Surrogate-model predictions

Q: What does surrogate HSE06 give for Al-site Fe adjacent to N-site S in wurtzite aluminium nitride?
A: The pairing energy (Fe_Al⁻¹ + S_N⁰ ⇌ (Fe_Al-S_N)⁻¹, energy released on pairing) is 0.93 eV.

Task: estimate the ML-predicted HSE06 result for Hf-site Re adjacent to Hf-site Y in monoclinic hafnium(IV) oxide [P2₁/c, no. 14] (remark: shallow levels aren't counted).
Answer: (-1/-2) thermodynamic transition level below the conduction band edge 0.63 eV